Estimates, from a fitted model

Columns: ML-estimated Youngs modulus [GPa]; ML-estimated bulk modulus B [GPa]
VTi2 = 80 114
Fe1.77Ge2.23N0.86 = 200 152
HgSn6K2H12O4 = 24 17.4
PdAg2O3 = 61 100
Fe0.1Cu0.9 = 140 139
GaLuDyYbSi4O14 (C2/m, no. 12) = 190 157
Ta0.65Fe0.35 = 250 228
MgHo2Si2 (P4/mbm, no. 127) = 150 83